compound & space group & system & method & result \\
\hline
Al10Pd2Sr(130) slab & Cmcm & - & ML-RPBE & ΔE_N (RPBE) -1.15 eV \\
Ag2HgSe3SiTe(010) slab & Cm & - & an ML model of the study of adsorption in HSE06+D4 (starting from r2SCAN+rVV10's structures) & HSE06-D4 adsorption energy of CO -0.43 eV \\
titanium(IV) sulfite(101) slab & P2_1/c & - & an ML model of the study of adsorption in HSE06+D4 (starting from r2SCAN's structures) & ΔE_S* (HSE06+D4) 0.82 eV \\
Ce3Dy6ScPt2N6 & P63/mmc & (10-10) surface & an ML model of the study of adsorption in HSE06 (starting from r2SCAN+rVV10's structures) & oxygen adsorption energy calculated with the HSE06 hybrid functional -2.65 eV \\